A fitted model's guesses for known or invented materials (not calculations).

Task: estimate the ML-r2SCAN result for Ac3NSe3 (space group Pnma).
Answer: energy separation to the next conduction band 0.3 eV

Task: estimate the ML-r2SCAN+rVV10 result for Al2Cl8CsNa (space group R-3).
Answer: energy separation to the next conduction band 1.0 eV

Task: estimate the ML-r2SCAN result for LaSe4Ta (space group Cmc21).
Answer: energy separation to the next conduction band 0.2 eV

Q: What does ML-r2SCAN give for Rb3Ta3O6(AsO4)2 (space group P21/c)?
A: The energy separation to the next conduction band is 0.1 eV.

Q: What does ML-r2SCAN+rVV10 give for La2LiScSe5 (space group Pbca)?
A: The energy separation to the next conduction band is 0.1 eV.

Q: What does ML-r2SCAN give for Na2BeF4 (space group Cmcm)?
A: The energy separation to the next conduction band is 2.4 eV.

Task: estimate the ML-r2SCAN+rVV10 result for AgCl6Pb2Rb (space group R3).
Answer: energy separation to the next conduction band 0.1 eV

Task: estimate the ML-r2SCAN result for CaO6Y2Zr (space group R3).
Answer: energy separation to the next conduction band 0.1 eV

Task: estimate the ML-r2SCAN+rVV10 result for C16H14Cu2Br2N4S2 (space group P21/c).
Answer: energy separation to the next conduction band 0.0 eV

Q: What does ML-r2SCAN give for Na3ScU2TeP2S9 (space group C2/m)?
A: The energy separation to the next conduction band is 0.1 eV.

Q: What does ML-r2SCAN+rVV10 give for Br12Ca3P3SbSrZn8 (space group Pm)?
A: The energy separation to the next conduction band is 0.3 eV.

Task: estimate the ML-r2SCAN result for LiScSe2 (space group R-3m).
Answer: energy separation to the next conduction band 1.8 eV

Task: estimate the ML-r2SCAN result for AgMo2O8Sm (space group P-3m1).
Answer: energy separation to the next conduction band 0.0 eV

Task: estimate the ML-r2SCAN+rVV10 result for CuP2 (copper diphosphide) (space group R3m).
Answer: energy separation to the next conduction band 1.0 eV

Task: estimate the ML-r2SCAN+rVV10 result for Ba4CsCu3Ga4Se4Te8 (space group Cmcm).
Answer: energy separation to the next conduction band 0.1 eV

Task: estimate the ML-r2SCAN+rVV10 result for CdCl6Rb4 (space group R-3c).
Answer: energy separation to the next conduction band 0.8 eV